1. LuBaO3 [Cc]: ML-r²SCAN+U shifted to the HSE06 gap estimated absorption onset relative to the band gap 0.106 eV
2. Pb4LaSb3O13 [R3m]: ML-r²SCAN shifted to the HSE06 gap estimated absorption onset relative to the band gap 0.531 eV
3. TlMgO2Cl [P21/m]: ML-r²SCAN shifted to the HSE06 gap estimated absorption onset relative to the band gap 0.232 eV
4. KSrScBr6 [P-31c]: ML-r²SCAN+rVV10 shifted to the HSE06 gap estimated absorption onset relative to the band gap 0.040 eV
5. Cs2AgBiF6 [Fm-3m]: ML-r²SCAN shifted to the HSE06 gap estimated absorption onset relative to the band gap 0.818 eV
6. TlRuSbO6 [P42nm]: ML-r²SCAN shifted to the HSE06 gap estimated absorption onset relative to the band gap 0.245 eV
7. SrCS3 [Pnma]: ML-r²SCAN shifted to the HSE06 gap estimated absorption onset relative to the band gap 0.262 eV
8. Zn7Mo6O24 [P-1]: ML-r²SCAN+U shifted to the HSE06 gap estimated absorption onset relative to the band gap 0.071 eV